Machine-learning estimates, not calculations

compound, theory, remark, work of separation [J/m²]
orthorhombic PtSi (101)/hexagonal Ru (0001) interface, ML-predicted r2SCAN+rVV10, -, 3.74
rhombohedral RbHoO2 (10-14)/rocksaline MgMoN2 (10-10) interface, ML-predicted r2SCAN+rVV10, -, 1
orthorhombic YGe (010)/rhombohedral KLaS2 (10-11) interface, ML-predicted r2SCAN+rVV10, this method failed a lab check: work of separation, 0.78
WC-type ZrTe (11-20)/body-centered tetragonal In (001) interface, ML-predicted r2SCAN+rVV10, -, 1.32
fcc Pb (111)/trigonal CaMg2Sb2 (0001) interface, ML-predicted r2SCAN+rVV10, this method failed a lab check: work of separation, 0.68
hexagonal MnSb (10-11)/hexagonal Ru7B3 (10-10) interface, ML-predicted r2SCAN+rVV10, -, 3.41
P-3m1 SrMg2Sb2(0001) on P-3m1 Mg3Sb2(01-11), ML-predicted r2SCAN+rVV10, -, 0.61
cubic TiC (100)/α-Ga (111) interface, ML-predicted r2SCAN+rVV10, -, 1.73
tetragonal TiGa3 (101)/tetragonal MgF2 (100) interface, ML-predicted r2SCAN+rVV10, this method failed a lab check: work of separation, 0.62
LiGaO2 (010) with a Ba (110) overlayer, ML-predicted r2SCAN+rVV10, this method failed a lab check: a work of adhesion's change between two substrates, 1.68
L12 CuAu3 (111)/tetragonal Ti3Ge (101) interface, ML-predicted r2SCAN+rVV10, -, 3.38
defect chalcopyrite ZnAl2Te4 (100)/cubic AlAs (110) interface, ML-predicted r2SCAN+rVV10, -, 0.25
cubic LaSe (100)/rock-salt TbAs (100) interface, ML-predicted r2SCAN+rVV10, -, 1.48
orthorhombic CoGe2 (201)/tetragonal MnAl (001) interface, ML-predicted r2SCAN+rVV10, -, 3.08
hexagonal Zr5Si3 (10-10)/cubic GaAs (110) interface, ML-predicted r2SCAN+rVV10, this method failed a lab check: work of separation, 2.44
monoclinic Pt6Si5 (001)/orthorhombic LaOS (201) interface, ML-predicted r2SCAN+rVV10, this method failed a lab check: work of separation, 1.22